Formula	Space group	Case	Method	Ionization potential [eV]
KBa2Nb3O10	P4/mmm	(111) surface, from the bulk band edges	ML-r2SCAN meta-GGA	5.6
(110)-oriented VLi<sub>6</sub>O<sub>5</sub>Cl surface	F-43m	from the bulk band edges	ML-r2SCAN meta-GGA	6.6
Y2Zn4HfO4S5	P4/n	(101) surface, from the bulk band edges	ML-r2SCAN meta-GGA	5.8
(310)-oriented ThCe<sub>2</sub>N<sub>4</sub> surface	I-43d	from the bulk band edges	ML-r2SCAN meta-GGA	3.6
(001)-oriented CdAg<sub>2</sub>SiSe<sub>4</sub> surface	I-42m	from the bulk band edges	ML-r2SCAN+rVV10	5.1
(01-15)-oriented GaCuO<sub>2</sub> surface	R-3m	from the bulk band edges	ML-HSE06 hybrid DFT	5.5
Sr4FeNbO8	Cmmm	(130) surface, from the bulk band edges	ML-HSE06 hybrid DFT	4.5
(101)-oriented NpFr<sub>3</sub>O<sub>2</sub>Cl<sub>4</sub> surface	C2/c	from the bulk band edges	ML-HSE06 hybrid DFT	5.5
KNp3O9	P1	(02-1) surface, from the bulk band edges	ML-r2SCAN meta-GGA	5.7
Ca3Al2O6	I4/mmm	(101) surface, from the bulk band edges	ML-r2SCAN meta-GGA	4.8
(100)-oriented InMg<sub>2</sub>AsN<sub>4</sub> surface	P1	from the bulk band edges	ML-HSE06 hybrid DFT	5.7
B2AlP3	I-4m2	(116) surface, from the bulk band edges	ML-HSE06 hybrid DFT	5.7